Estimates, from a fitted model

Each compound, then its ML-estimated elastic constant C12 [gigapascals]
cubic V0.47Ge0.53 (Im-3m): 65
Cu2.43Fe0.47Sr0.12Al1.98Si2.85Cr0.15O12: 115
Ba2AgIBr4: 19.9
AlCrGe: 65
Tb2Ti2S7: 54
Ni2Sb: 123
KF0.3Br0.7: 9.0
Al0.8Ni6.32V0.8272P0.0528: 161